ML-DFT-r2SCAN gives Ba2BrAuAl6 [R-3m] an interband ε2 (1 eV) of 27.3. ML-DFT-r2SCAN gives Hf3Cu2Mg3 [P-62m] an interband ε2 (1 eV) of 38.7. ML-DFT-r2SCAN predicts that Zr4Sb3 [I4/mmm] has an interband ε2 (1 eV) of 31.1. ML-DFT-r2SCAN predicts that Ba6Rh2In [P-31m] has an interband ε2 (1 eV) of 20.4.